Within ML-r²SCAN with hybrid band edges, amorphous Y0.6In0.4O1.5 on 4H-SiC (remark: a learned potential made the glass; this method failed a lab check) is found to have an electron barrier height of -1.25 eV.
melt-quenched amorphous As–Se (48 at.% As and 52 at.% Se) was studied in ML-r²SCAN+D3 (remark: a learned potential made the glass), where its formation energy equals 0.00 eV per atom.
amorphous Hf44Al32La24 oxide was studied in ML-r²SCAN with HSE06's shift (remark: a learned potential made the glass; this method failed a lab check), where its predicted E_Tauc equals 5.69 eV.
Ti3Pd2Al3 (Immm) was studied in ML-r2SCAN meta-GGA, where its plasma frequency ωp equals 2.68 eV.
A Te-for-Br substitution (TeBr) in LiBaLaBr6 (P-31c) (under the most favorable growth conditions for the defect) was studied in ML-r²SCAN+rVV10 with HSE06 band edges (remark: further charges may be stable), where its defect formation energy at mid-gap equals 1.44 eV.
K2RuTaO6 (Cmmm) was studied in ML-r²SCAN+U and HSE06, where its ε(0) equals 72.
melt-quenched amorphous As–S (11 at.% As and 89 at.% S) was studied in ML-r²SCAN+D3 (remark: a learned potential made the glass), where its predicted bandgap without tail states equals 2.38 eV.
The (11-3) face of Ba3ScBi3 (P2_1/c) (from the bulk band edges) was studied in ML-HSE06 hybrid DFT, where its ionization potential equals 3.56 eV.
the CaHfO3/NaSbO3 heterojunction grown on SrSnO3(001) was studied in an ML model of a dielectric-dependent hybrid with spin–orbit coupling (remark: this method failed a lab check), where its valence band step from the second layer to the first layer equals 0.17 eV.
Within ML-HSE06 hybrid DFT, Ca2Ta15O32 (R-3) is found to have a predicted bandgap of 0.32 eV.
Within ML-r²SCAN with HSE06 band edges, Pd3P on ZnS(110) (remark: this method failed a lab check) is found to have an n-type barrier height of 1.65 eV.
melt-quenched amorphous Si-Y-Sr-O-N (cation ratio Si:Y:Sr = 57:28:15, N/(N+O) = 0.35) was studied in an ML model of a learned potential, where its specific mass equals 3.78 g/cm^3.
Within ML-r2SCAN meta-GGA, MgZn2N2 (P-3m1) (300 K) is found to have a phonon thermal conductivity of the isotopically pure crystal of 3.7 W m⁻¹ K⁻¹.
Within an ML model of the study of a defect (r²SCAN, against HSE06's band edges), As in an interstitial position (As_i) in Cu6Zn3Ge3Se4S8 (Cm) (remark: further charges may be stable) is found to have an E_form (mid-gap Fermi level, growth conditions favoring the defect) of 3.21 eV.
Within ML-r2SCAN meta-GGA, BaSrPdO4 (I4/mmm) is found to have a bulk modulus of 121 GPa.
The (01-12) face of LiCuAl2O4 (P-3m1) was studied in ML-r2SCAN meta-GGA, where its specific surface energy equals 1.13 J/m2.
The (10-11) face of Tl2(IrN2)3 (R-3c) was studied in ML-r2SCAN meta-GGA, where its specific surface energy equals 0.83 J/m2.
Within ML-r2SCAN meta-GGA, the (110) face of ZnSO4·H2O (C2/c) is found to have an ionization potential of 7.89 eV.
Within ML-r2SCAN meta-GGA, the (11-1) face of Lu5MoWO12 (C2/m) (from the bulk band edges) is found to have an ionization potential of 4.87 eV.
Within ML-r²SCAN with HSE06's shift, melt-quenched amorphous Si-B-O-N (cation ratio Si:B = 84:16, N/(N+O) = 0.6) (remark: a learned potential made the glass; this method failed a lab check) is found to have a predicted E_Tauc of 4.86 eV.
Within ML-r²SCAN+rVV10, monolayer HfS2 on Al(100) is found to have a work of adhesion W_adh for rigid separation of 0.39 J/m2.
melt-quenched amorphous As–Te–S (48 at.% As, 48 at.% Te and 4 at.% S) was studied in ML-r²SCAN+D3 (remark: a learned potential made the glass), where its predicted bandgap without tail states equals 1.05 eV.
A neutral Mn monovacancy (VMn) in AgSbTeMn (Cc) (Mn-rich chemical potentials) was studied in ML-r²SCAN+rVV10, where its defect formation energy equals 1.48 eV.
Within ML-r²SCANh, Ag3OsBr2F6 (C2/m) is found to have a formation energy of -1.38 eV per atom.